Surrogate-model predictions

Fm-3m YP(100) on R-3m Ba2NF(10-14)
functional: ML-r2SCAN+rVV10
remark: this method failed a lab check: work of separation
ideal work of separation (W_sep): 1.28 J m⁻²

cubic HfC(100)/cubic BaMoO₃(100) interface
functional: ML-r2SCAN+rVV10
ideal work of separation (W_sep): 1.92 J m⁻²

C15 LuIr₂(100)/orthorhombic Ni₂Ge(100) interface
functional: ML-r2SCAN+rVV10
ideal work of separation (W_sep): 3.79 J m⁻²

Os(0001) bonded to LiAlO₂(100) (γ-LiAlO2 structure)
functional: ML-r2SCAN+rVV10
remark: this method failed a lab check: a work of adhesion's change between two substrates
separation work: 0.69 J m⁻²

ferroelectric orthorhombic ZrO₂(100)/tetragonal Ba₄As₂O(001) interface
functional: ML-r2SCAN+rVV10
ideal work of separation (W_sep): 1.09 J m⁻²

B2 TiRe(100)/tetragonal SrHBr(001) interface
functional: ML-r2SCAN+rVV10
remark: this method failed a lab check: work of separation
ideal work of separation (W_sep): 0.6 J m⁻²

α-Ga(100)/hexagonal MnAs(10-10) interface
functional: ML-r2SCAN+rVV10
ideal work of separation (W_sep): 1.14 J m⁻²

cubic LaSn₃(110)/orthorhombic Nb₂B₃(010) interface
functional: ML-r2SCAN+rVV10
ideal work of separation (W_sep): 2.84 J m⁻²

Pm-3m RbAu(110) on R-3 CaSnO3(01-12)
functional: ML-r2SCAN+rVV10
ideal work of separation (W_sep): 0.74 J m⁻²

orthorhombic IrGe(001)/rhombohedral MgCN₂(11-20) interface
functional: ML-r2SCAN+rVV10
remark: this method failed a lab check: work of separation
ideal work of separation (W_sep): 0.74 J m⁻²

tetragonal Y₂BiO₂(101)/orthorhombic Si₂N₂O(110) interface
functional: ML-r2SCAN+rVV10
remark: this method failed a lab check: work of separation
ideal work of separation (W_sep): 1.67 J m⁻²

rhombohedral BiI₃(0001)/trigonal La₂O₃(0001) interface
functional: ML-r2SCAN+rVV10
ideal work of separation (W_sep): 0.29 J m⁻²

cubic CaSe(100)/trigonal CaZn₂P₂(0001) interface
functional: ML-r2SCAN+rVV10
ideal work of separation (W_sep): 0.57 J m⁻²

rhombohedral ZnPtF₆(01-12)/perovskite GdScO₃(110) interface
functional: ML-r2SCAN+rVV10
ideal work of separation (W_sep): 1.5 J m⁻²

C2/m Ga2O3(100) on P-4m2 AlInP2(100) [zincblende (110)]
functional: ML-r2SCAN+rVV10
ideal work of separation (W_sep): 0.81 J m⁻²

C49 ZrSi₂(010)/rhombohedral Sb(0001) interface
functional: ML-r2SCAN+rVV10
ideal work of separation (W_sep): 1.6 J m⁻²

I-42m Cu2WS4(001) on Ibam SiS2(010)
functional: ML-r2SCAN+rVV10
ideal work of separation (W_sep): 0.25 J m⁻²

R32 Ni3S2(01-12) on P63/mcm Hf5Si3(10-10)
functional: ML-r2SCAN+rVV10
ideal work of separation (W_sep): 4.13 J m⁻²

fcc Au(111)/cubic K₂PtCl₆(111) interface
functional: ML-r2SCAN+rVV10
remark: this method failed a lab check: work of separation
ideal work of separation (W_sep): 0.5 J m⁻²

hexagonal K₃P(10-10)/wolframite NiWO₄(120) interface
functional: ML-r2SCAN+rVV10
ideal work of separation (W_sep): 1.1 J m⁻²

hexagonal V₂AlC(0001)/cubic RbGeI₃(110) interface
functional: ML-r2SCAN+rVV10
remark: this method failed a lab check: work of separation
ideal work of separation (W_sep): 1.94 J m⁻²

cubic TmMg(100)/cubic PdCu₃(100) interface
functional: ML-r2SCAN+rVV10
ideal work of separation (W_sep): 3.63 J m⁻²

antiperovskite Ti₃AlN(100)/orthorhombic KAuO₂(010) interface
functional: ML-r2SCAN+rVV10
remark: this method failed a lab check: work of separation
ideal work of separation (W_sep): 0.32 J m⁻²

P4/mmm MnIr(112) on Pnma BaCu2Se2(001)
functional: ML-r2SCAN+rVV10
remark: this method failed a lab check: work of separation
ideal work of separation (W_sep): 2.51 J m⁻²

Fd-3m Ge(111) on Pm-3m KZnF3(100)
functional: ML-r2SCAN+rVV10
ideal work of separation (W_sep): 0.71 J m⁻²

WC-type ZrTe(10-11)/trigonal ZrSe₂(0001) interface
functional: ML-r2SCAN+rVV10
remark: this method failed a lab check: work of separation
ideal work of separation (W_sep): 1.35 J m⁻²

2H-AgAlO₂(10-10)/zinc-blende BeTe(110) interface
functional: ML-r2SCAN+rVV10
ideal work of separation (W_sep): 0.73 J m⁻²

tetragonal TmOI(001)/cubic CaSe(100) interface
functional: ML-r2SCAN+rVV10
ideal work of separation (W_sep): 0.23 J m⁻²

I4/mmm In(001) on Fdd2 Ba3P4(110)
functional: ML-r2SCAN+rVV10
remark: this method failed a lab check: work of separation
ideal work of separation (W_sep): 0.78 J m⁻²

cubic BaZrO₃(100)/cubic RbAu(100) interface
functional: ML-r2SCAN+rVV10
ideal work of separation (W_sep): 0.78 J m⁻²

Pm-3n Nb3Sn(110) on Fd-3m LuRh2(100)
functional: ML-r2SCAN+rVV10
ideal work of separation (W_sep): 4.82 J m⁻²

tetragonal ZrO₂(100)/orthorhombic CsS(101) interface
functional: ML-r2SCAN+rVV10
ideal work of separation (W_sep): 0.92 J m⁻²